Estimates, from a fitted model

Bear in mind that Cs2MnCu2F8 has an ML-estimated polycrystalline bulk modulus of 48.2 GPa.

Bear in mind that Cu15Ga4 (I-43d) has an ML-estimated polycrystalline bulk modulus of 132 GPa.